formula	space group	method	largest shear piezoelectric strain coefficient [pC/N]
PbZn2Se3	Cc, monoclinic	ML-r²SCAN+rVV10 and r²SCAN	20.2
SrBr2	P-62m, hexagonal	ML-r²SCAN+rVV10 and r²SCAN	38
Hf10Sc3AlO26	R3, rhombohedral	ML-r2SCAN	5.9
Na2In2SiS6	Cc, monoclinic	ML-r2SCAN	23.0
Zr3O3N2	Cm, monoclinic	ML-r2SCAN	2.97
Li9AlN4	F-43m, cubic	ML-r2SCAN	2.48
GaWN3	Ama2, orthorhombic	ML-r2SCAN	8.9
BiMg2InO6	R3, rhombohedral	ML-r2SCAN	4.1
ordered Be3Sb0.5P1.5	R3, rhombohedral	ML-r²SCAN+rVV10 and r²SCAN	6.7
RbCa(CO3)F	P-6m2, hexagonal	ML-r2SCAN	1.63
Mg8SiAs4O20	P3m1, trigonal	ML-r2SCAN	3.9
Mg2Mn3O8	Pmn2_1, orthorhombic	ML-r²SCAN+U and PBEsol+U	4.7